Compound; Symmetry; Functional; Effective hole mass for density of states calculations [m_e]
AlOF; I4/m; ML-DFT (r2SCAN); 7.9
YbKP2O7; P21/c; ML-DFT (r2SCAN); 12.0
Sr2BiS4; Pnma; ML-r2SCAN+rVV10; 5.7
C22H30Cl4N8Re; P-1; ML-r2SCAN+rVV10; 13.0
C9H9N3O5; P21; ML-r2SCAN+rVV10; 8.6
TlRb3Cs12O4F4; P1; ML-DFT (r2SCAN); 5.3
CuBiO2; P63/mmc; ML-DFT (r2SCAN); 5.2
Sr2F5; P-1; ML-DFT (r2SCAN); 13.8
Lu2P2O7; P-1; ML-r2SCAN+U; 7.0
calcium perchlorate (Ca(ClO4)2); R-3; ML-r2SCAN+rVV10; 18.4
Nb2CoNi2O8; C2/c; ML-r2SCAN+U; 6.0
Zn5SnS2O4; C2/m; ML-r2SCAN+rVV10; 3.07
MgSrTeO5; C2/c; ML-DFT (r2SCAN); 6.1
C16H30PdO6; P-1; ML-r2SCAN+rVV10; 12.8
thorium disulfide (ThS2); R3m; ML-r2SCAN+rVV10; 1.77
Nb4MgGeO12; P1; ML-r2SCAN+U; 6.7
SrLa2O7B2; P63/m; ML-r2SCAN+rVV10; 3.76
AlSeBr; Pnma; ML-r2SCAN+rVV10; 3.65
PdBi2SrO6; P21/c; ML-DFT (r2SCAN); 3.48
Ti5Ge5S6O9; P21/c; ML-DFT (r2SCAN); 2.09
NaS2IO8; C2/m; ML-DFT (r2SCAN); 9.4
ScN2; P21/c; ML-DFT (r2SCAN); 1.63
K2Na3TlBr6; C2/m; ML-r2SCAN+rVV10; 3.72
K2NiN4O12; Cc; ML-r2SCAN+U; 12.4